Surrogate-model predictions

3C-SiC, C_Si–W_C center by ML-HSE06 (remark: shallow levels aren't counted) → transition level above valence band (+1/0) 1.84 eV
α-quartz SiO2 (P3221), Mg on Si's site next to interstitial N by ML-estimated HSE06 (remark: shallow levels aren't counted) → transition level above valence band (+2/+1) 0.56 eV
monoclinic HfO2 (P21/c), K_Hf–Sr_Hf center by estimated HSE06 (remark: shallow levels aren't counted) → transition level above valence band (0/-1) 1 eV
c-Si, P_Si–Pd_Si center by ML-HSE06 (remark: shallow levels aren't counted) → transition level above valence band (+1/0) 0.55 eV
c-BN, Nb_B–Ta_B center by ML-HSE06 (remark: shallow levels aren't counted) → transition level above valence band (+2/+1) 3.07 eV
wurtzite AlN (P63mc), Si on N's site next to a vacancy of N by ML-predicted HSE06 (remark: shallow levels aren't counted) → transition level above valence band (+3/+2) 0.72 eV